These calculated values have been blurred a little, so none is exact.

In the approximate r2SCAN description of indium occupying Ge or Si lattice sites at the interface of germanium on (110)-oriented silicon (0.8×10¹⁴/cm²), the interfacial segregation energy (Si bulk reference) is -0.3 eV.
Evaluating the Qd for diffusion of Ni-site Mn via Ni vacancies in nickel with approximate r2SCAN gives 3.27 eV.
We report the approximate HSE06 pair binding energy for neutral pair from neutral constituents (isolated defects minus complex) for Al on Zn's site next to N on O's site in InGaZnO4 (P2/m, an ordered alloy) as about 1.79 eV.
For F on O's site next to La on Al's site in α-Al2O3 (R-3c), approximate r2SCAN gives the transition level (+1/−1) above Ev as 5.99 eV.
Property: lowest energy found relative to the nearest-neighbour configuration for defects 4.98 Å apart in charge state +1; system: a C–W defect pair (C_O–W_In) in bixbyite indium oxide (remark: a level of C_O–W_In may be missing); approximate r2SCAN value: 1.9 eV.
With exchange and correlation described by approximate r2SCAN, the pair binding energy for (Nb_Zr–Vac_O)•• from Nb_Zr• + Vac_O• (isolated defects minus complex) for a Nb–vacancy defect pair (Nb_Zr–Vac_O) in monoclinic zirconia (P2_1/c) is 0.67 eV.
For reference, the approximate HSE06 band offset shift (In0.5Ga0.5As − InP) for bismuth substituted for arsenic or phosphorus at the interface between In0.5Ga0.5As and the InP(001) substrate (1.43×10¹⁴/cm²) is about 0.00 eV.
For a vertical MoSi2N4/HfNCl heterostructure of monolayers (remark: this method failed a lab check: barrier for holes), the approximate r2SCAN+rVV10 with HSE06 band edges valence band offset Ev(HfNCl) − Ev(MoSi2N4) is -1.30 eV.
At the approximate HSE06 level, the impurity transfer energy from bulk GaAs to bulk In0.5Ga0.5P for nitrogen substituted for arsenic or phosphorus at the interface between In0.5Ga0.5P and the GaAs(001) substrate (1.56×10¹⁴/cm²) is about -0.3 eV.
For a system consisting of Au diffusing interstitially in ordered ferroelectric Hf0.5Zr0.5O2 (Pc, 1- charge state) (remark: In r2SCAN a form with the displaced host atom further from the guest, or the host further rearranged, lies up to 0.1 eV below the lowest compact form), the approximate HSE06 energy barrier for migration along [1 0 0] is 1.37 eV.
For a system consisting of diffusion of Sc-site Al via Sc vacancies in bixbyite scandium oxide (Ia-3, 3- charge state), the approximate HSE06 energy barrier for three-dimensional migration is about 2.41 eV.
With the approximate r2SCAN+rVV10 functional, the ideal work of separation (W_sep) for Cmc21 Ca3Ti2O7(100) on F-43m ZnSe(100) works out to about 0.6 J m-2.
Using approximate r2SCAN (VASP, unrelaxed, k points: 4), we find that the segregation energy with respect to a bulk site for the a-Ti0.50(Si,Ge)0.50/Si0.5Ge0.5 junction (sample 6) with one Ge atom of the amorphous film (site 6, next to 5 Ti and 2 Si) replaced by As is -1.10 eV.
For diffusion of W-site In via W vacancies in tungsten, approximate r2SCAN gives the Qd as 4.87 eV.
The short answer is that the approximate r2SCAN energy of segregation to the interface from within In0.25Ga0.75N for manganese substituted for gallium or indium at the interface between In0.25Ga0.75N and the GaN(0001) substrate (2.85×10¹⁴/cm²) (remark: a nearly equal site gives another shift) is about 0.08 eV.
For the acceptor level (0/−1) above Ev of an As–O defect pair (As_C–O_C) in diamond (carbon) (remark: As_C–O_C(0) has rearranged away from the named sites; As_C–O_C(-1) is lower with its parts further apart), approximate r2SCAN yields 3.0 eV.
